ML estimates for possibly hypothetical materials (not calculations)

## As2AuHg in P2_1/c
ML-r²SCAN results
formation enthalpy: 0.02 eV/atom

## β-AlIn0.25Ga0.75O3/β-Al1.25In0.5Ga0.25O3 heterostructure (substrate: β-Al0.5In0.25Ga1.25O3(−201))
an ML model of a dielectric-dependent hybrid + SOC results
remark: this method failed a lab check
valence band discontinuity ΔEv (positive if higher in β-AlIn0.25Ga0.75O3): -0.14 eV

## LuZn8Co15S32 in R3m, neutral Co vacancy, Co-rich
ML-r²SCAN results
energy of formation: 2.72 eV

## film of δ-Ni2Si(001) on cubic BAs(110)
ML-r2SCAN+rVV10 with HSE06 band edges results
remark: this method failed a lab check
electron injection barrier: 1.40 eV

## monolayer Bi2Te3/Sn(101)
ML-r2SCAN+rVV10 results
work per unit area to rigidly separate the interface: 0.41 J/m2

## K2O4W in Fddd
ML-r²SCAN results
remark: without LO-TO splitting
highest-frequency Γ mode without LO–TO splitting: 919 1/cm

## R-3m AgScO2(01-12) on Cm ScAl3N4(010) [wurtzite (11-20)]
ML-r2SCAN+rVV10 with HSE06 band edges results
valence band discontinuity ΔEv (positive if higher in AgScO2): -0.26 eV

## Cd15O8ReTe8 in C2
ML-r²SCAN results
rigidity modulus: 14.5 GPa

## CaO6V2 (11-26) in R-3
ML-r²SCAN results
surface energy σ: 0.50 J/m2

## euclase (AlBeHO5Si)
ML-r²SCAN results
formation enthalpy: -2.79 eV/atom

## crystalline TiWC2 electrode on a-HfO2, interfacial oxygen 7 nm⁻²
ML-r²SCAN results
remark: a learned potential made the glass
unrelaxed Wad: 2.90 J/m2

## Cu4Li5P6 in Immm
ML-PBEsol results
formation enthalpy: -0.44 eV/atom